A fitted model's guesses (not simulated directly):

ML-r²SCAN+rVV10 gives amorphous C48Si39N13 at 2.924 g/cm³ (remark: a learned potential made the glass) a Young's modulus of 296 GPa.
ML-r2SCAN meta-GGA predicts that Ag2TiV2Se6 (space group C2/m) has a bulk modulus of 44 GPa.
ML-HSE06 hybrid DFT gives HfLi$_{2}$GeSe$_{4}$ (space group P2/m, no. 10) a predicted band gap of 0.6 eV.
ML-r²SCAN+rVV10 predicts that single-layer germanium monosulfide/indium(001) has a unrelaxed work of separation of 0.5 J/m².
ML-r2SCAN meta-GGA gives the a-HfO$_{2}$/crystalline Ta$_{3}$YN$_{4}$ interface, with 7 interfacial O atoms per nm² (remark: a learned potential made the glass; this method failed a lab check) an effective work function of 4.3 eV.
ML-r²SCAN+rVV10 with HSE06 band edges gives a zirconium atom occupying an yttrium lattice site (Zr$_{\mathrm{Y}}$) in AgYBaSe$_{3}$ (space group Cmcm, no. 63) (remark: further charges may be stable) a transition level above valence band (0/-1) of 2.1 eV.
ML-r2SCAN meta-GGA predicts that a neutral oxygen vacancy (V$_{\mathrm{O}}$) in PtO$_{2}$ (space group R-3m, no. 166) (O-rich) has a formation energy of 2.3 eV.
ML-HSE06 hybrid DFT gives Hg$_{2}$Ag$_{2}$GeO$_{5}$ (space group P1, no. 1) a predicted band gap of 1.2 eV.
ML-PBEsol with spin–orbit coupling gives Fe$_{6}$In$_{4}$Ta$_{3}$B$_{12}$ (space group Pnnm, no. 58) a resistivity at 300 K of 68 μΩ cm.
ML-HSE06 hybrid DFT gives SrCeAsP (space group R3m) a predicted band gap of 1.2 eV.
ML-HSE06 hybrid DFT gives Al$_{7}$GdAg$_{23}$FrF$_{48}$ (space group P1, no. 1) a predicted band gap of 2.9 eV.
ML-r2SCAN meta-GGA predicts that Ti$_{6}$Co$_{7}$Sn$_{6}$Ge$_{2}$W (space group R-3m, no. 166) has a bulk modulus of 150 GPa.
ML-r²SCAN+rVV10 with HSE06 band edges gives single-layer molybdenum diselenide/AuIn$_{2}$(111) (remark: this method failed a lab check) an electron barrier of 0.6 eV.
ML-r2SCAN meta-GGA gives amorphous Se58Al28Ta14 oxide (remark: a learned potential made the glass) a formation energy of -2.2 eV/atom.
ML-r²SCAN+rVV10 predicts that single-layer tin monoxide/iron(110) has a unrelaxed work of separation of 1.7 J/m².
ML-r²SCAN and HSE06 predicts that ordered Sn$_{0.5}$Ge$_{0.5}$PO$_{4}$ (space group C2/m, no. 12) has a static dielectric constant of 22.